Output of a DFT surrogate for materials that may not exist (not first-principles results)

1. ZnGeN2 (space group Pna21, No. 33), carbon on the nitrogen site (C_N): an ML model of the study of a defect (r2SCAN+rVV10, against HSE06's band edges) (remark: further charges may be stable) formation energy of the defect with the Fermi level at mid-gap, under growth conditions that favour it 2.48 eV